Estimates, from a fitted model

compound | ML-estimated band gap [electron volts]
Rb2AgLuI6: 3.34
Zn2InAgSe4: 1.42
K0.95Cs0.05F (space group Fm-3m): 10.37
Ba0.7Mg0.3Al4Se7: 3.37
Ba3P2.7V0.3ClO10: 3.09
AgBa2GaS2.4Te1.6: 1.92
PtZrSe3: 0.89
Mg3Ag7Ge3AuS14: 2.27
RbLaSeS (space group R-3m): 3.45
Al2CdSiAs4: 2.02
Sm2Mo2Se4S3: 0.87
Cr0.1Zn0.9O: 3.35
Cd8Au5O15F: 2.14
SmPSe2S2: 2.39
In0.24Ga0.76P: 2.22
Tm2CBrN3 (space group Cmmm): 3.53
RbLa(TeO3)2: 3.70
WO1.5F1.5: 1.83
K2Ti1.94Hf0.06O5: 3.87
Sr1.92Ca0.08PdN2: 0.88
Mn0.95Ru0.05O (space group Fm-3m): 3.33
Ga3SbTe3: 0.81
BiOBr0.2I0.8: 1.72
Ca2ZnSbP: 0.99
Sr2N3: 0.75
Pb0.91Sr0.09Te: 0.43
Ca1.9Mg0.1FeOsO6: 1.19
GdRhO3: 1.74
Ba4InNaS6: 3.04
ordered Cs1.5K0.5MoO4: 4.68
K3AgSn3S8: 2.25
As0.45P0.55: 0.20